| formula | symmetry | system | method | surface energy [J/m2] |
|---|---|---|---|---|
| MgCdTe2 | R3m | (11-20) surface | ML-r2SCAN | 0.32 |